# Learned estimates of DFT results for possibly hypothetical materials (not first-principles results)

HgAg2SeCl2 (Cmc21) by ML-HSE06 => estimated bandgap energy 2.35 eV
lithium metavanadate (C2/c) by ML-GW (G₀W₀@r2SCAN) => estimated bandgap energy 5.62 eV